BaLu2O4 (space group Cmcm) | ML-r2SCAN | vibrational free energy (298 K): 12 meV/atom